Estimated by a model fitted to DFT

Compound; Method; Remark; Work of separation [J/m^2]
Co2B (110)/TiC (100) junction; surrogate r²SCAN+rVV10; -; 3.56
SnSe (100) (Pnma)/KCl (110) junction; surrogate r²SCAN+rVV10; -; 0.27
Zr3Si (100)/ZrRh3 (100) junction; surrogate r²SCAN+rVV10; -; 4.94
ThTe (100)/AgLaOS (102) junction; surrogate r²SCAN+rVV10; this method failed a lab check: work of separation; 2.56
Rb2ZnCl4 (001)/PbO (100) junction; surrogate r²SCAN+rVV10; -; 0.22
Ta5B6 (010)/InSb (100) junction; surrogate r²SCAN+rVV10; this method failed a lab check: work of separation; 2.29
orthorhombic BaTiO3 (010)/CsPbF3 (110) junction; surrogate r²SCAN+rVV10; -; 0.87
ThTe (111)/CuGaS2 (103) junction; surrogate r²SCAN+rVV10; this method failed a lab check: work of separation; 2.76